Machine-learning estimates, not calculations

Q: What does ML-estimated HSE06 give for the C_i-Cr_i complex in β-Si3N4 (remark: shallow levels aren't counted)?
A: The +2/+1 ionization level above the VBM is 1.29 eV.

Task: estimate the ML-HSE06 result for a nearest-neighbor pair of a Ga_Si substitution and F in place of one O atom in hafnon, HfSiO4 (remark: shallow levels aren't counted).
Answer: thermodynamic charge transition level (+1/0) from the valence band 0.4 eV

Task: estimate the ML-estimated HSE06 result for a S atom occupying a Si site paired with a H_i interstitial in 4H-SiC (remark: shallow levels aren't counted).
Answer: transition level above valence band (0/-1) 2.7 eV

Task: estimate the ML-estimated HSE06 result for Cu on Ga's site next to Mg on Ga's site in ZB GaAs (remark: shallow levels aren't counted).
Answer: -1/-2 level, VBM-referenced 0.43 eV